Estimated by a model fitted to DFT

ML-predicted HSE06 run on m-hafnium oxide, N_i-In_Hf complex finished: binding energy (positive if they attract) (Fermi level at the host's own trapped hole's level) = 0.65 eV
ML-predicted HSE06 run on α-quartz SiO2 in P3221, F on O's site next to interstitial Fe finished: binding energy (positive if they attract) (F_O(+1) + Fe_i(+2) → F_O–Fe_i(+3)) = -1.93 eV
ML-predicted HSE06 run on α-alumina in R-3c, #167, F_i-Be_Al complex finished: binding energy (positive if they attract) (Be_Al(0) + F_i(0) → Be_Al–F_i(0)) = 1.38 eV
ML-estimated HSE06 run on 4H-silicon carbide, Cr_i-Ge_Si complex finished: binding energy (positive if they attract) (Ge_Si(0) + Cr_i(-1) → Ge_Si–Cr_i(-1)) = -0.02 eV